Q: What does an ML model of the study of a defect (r2SCAN+rVV10, against HSE06's band edges) give for interstitial Na in Bi2GeS4 [R-3m] (remark: further charges may be stable)?
A: The defect formation energy at mid-gap under the most favorable growth conditions is 0.32 eV.

Q: What does ML-r2SCAN with HSE06 band edges give for In vacancy in In2TiO5 [Pnma] (in the growth that favours it most) (remark: further charges may be stable)?
A: The formation energy ΔEf with the Fermi level at the center of the bandgap is 4.34 eV.

Q: What does ML-r2SCAN with HSE06 band edges give for an oxygen monovacancy in HfZrTl2O5 [P2221] (optimal growth conditions for forming the defect) (remark: further charges may be stable)?
A: The formation energy ΔEf with the Fermi level at the center of the bandgap is 1.53 eV.

Task: estimate the ML-r2SCAN with HSE06 band edges result for oxygen incorporated on the arsenic sublattice in Sr2Zn2As3 [C2/m] (optimal growth conditions for forming the defect) (remark: further charges may be stable).
Answer: formation energy ΔEf with the Fermi level at the center of the bandgap 2.00 eV

Task: estimate the ML model of the study of a defect (r2SCAN, against HSE06's band edges) result for interstitial Ag in Hf2GeSiO8 [I-4] (remark: further charges may be stable).
Answer: defect formation energy at mid-gap under the most favorable growth conditions 7.17 eV

Q: What does ML-r2SCAN with HSE06 band edges give for bromine incorporated on the oxygen sublattice in Ca2Ge7O16 [P-4b2] (optimal growth conditions for forming the defect) (remark: further charges may be stable)?
A: The formation energy ΔEf with the Fermi level at the center of the bandgap is 0.93 eV.

Task: estimate the ML-r2SCAN with HSE06 band edges result for antisite arsenic on the zinc sublattice in YZn3As3 [P63/mmc] (optimal growth conditions for forming the defect) (remark: further charges may be stable).
Answer: formation energy ΔEf with the Fermi level at the center of the bandgap 1.82 eV

Q: What does an ML model of the study of a defect (r2SCAN, against HSE06's band edges) give for the silver interstitial in dibarium stannate (Ba2SnO4) [P42/ncm] (remark: further charges may be stable)?
A: The defect formation energy at mid-gap under the most favorable growth conditions is 3.40 eV.